# Predictions of a model fitted to DFT for materials that may not exist (not calculations)

ML-r²SCAN with HSE06's shift run on amorphous Sn59Hf23Si18 oxide (remark: a learned potential made the glass; this method failed a lab check) finished: estimated Tauc optical gap = 3.3 eV